Values estimated by a neural network for possibly hypothetical materials.

Task: estimate the ML-DFT-HSE06 result for a V_{Sc} center in Ag3Sc3ZrS8 (space group R-3m) (remark: further charges may be stable).
Answer: transition level above valence band (0/-1) 0.22 eV

Task: estimate the ML-DFT-HSE06 result for a N_{S} center in ordered ZnSe0.75S0.25 (space group R3m) (remark: further charges may be stable).
Answer: transition level above valence band (0/-1) 0.09 eV

Q: What does ML-DFT-HSE06 give for a N_{U} center in Sr3U2N6 (space group C2/m) (remark: further charges may be stable)?
A: The transition level above valence band (0/-1) is 1.31 eV.

Q: What does ML-DFT-HSE06 give for a Rh_{In} center in CaIn2S4 (space group Cccm) (remark: further charges may be stable)?
A: The transition level above valence band (0/-1) is 1.98 eV.

Task: estimate the ML-r2SCAN with HSE06 band edges result for a Mg_{O} center in TlInMo2O8 (space group Pnma) (remark: further charges may be stable).
Answer: transition level above valence band (0/-1) 3.70 eV

Task: estimate the ML-DD-RSH-CAM result for a Li_{Zn} center in ZnBeGe2N4 (space group I-4) (remark: further charges may be stable).
Answer: transition level above valence band (0/-1) 0.93 eV

Q: What does ML-DFT-HSE06 give for Cl on S's site in CuSCN (space group R3m) (remark: further charges may be stable)?
A: The transition level above valence band (0/-1) is 0.87 eV.

Task: estimate the ML-DFT-HSE06 result for O vacancy in LaScO3 (space group Cmcm) (remark: further charges may be stable).
Answer: transition level above valence band (0/-1) 4.80 eV